crystal  symmetry  case  method  remark  (+/0) CTL above the VBM [eV]
C2FeO5  P-4m2, no. 115  zirconium-on-iron substitution  ML-HSE06 hybrid DFT  further charges may be stable  3.02
Sb6O5F8  P1  Al on Sb's site  ML-HSE06 hybrid DFT  further charges may be stable  1.04
AlSiSe3  P-31m, no. 162  antimony-on-selenium substitution  ML-r²SCAN+rVV10 with HSE06 band edges  further charges may be stable  1.09
iron disilicide (FeSi2)  Cmce, no. 64  phosphorus-on-silicon substitution  ML-r²SCAN with HSE06 band edges  further charges may be stable  1.41
YAgTe2 (yttrium silver telluride)  P-421m, no. 113  zirconium-on-yttrium substitution  ML-DD-RSH-CAM  further charges may be stable  0.73
dicalcium silicate (Ca2SiO4)  I4/mmm, no. 139  interstitial calcium  ML-r²SCAN with HSE06 band edges  further charges may be stable  5.73
Cu4SnP10  R3m  Se on P's site  ML-r²SCAN with HSE06 band edges  further charges may be stable  1.00
β-tellurium trioxide  -  calcium interstitial  ML-r²SCAN with HSE06 band edges  further charges may be stable  2.82
Be2SnO4 (beryllium tin oxide)  C2/m, no. 12  oxygen-site vacancy  ML-HSE06 hybrid DFT  further charges may be stable  2.70
FeS4 (iron sulfide)  P21/c, no. 14  sulfur-site vacancy  ML-HSE06 hybrid DFT  further charges may be stable  0.18
CdN2 (cadmium nitride)  Pna21, no. 33  germanium-on-nitrogen substitution  ML-r²SCAN with HSE06 band edges  further charges may be stable  0.94
aluminum sulfide (Al2S3)  Cm, no. 8  fluorine-on-sulfur substitution  ML-HSE06 hybrid DFT  further charges may be stable  2.39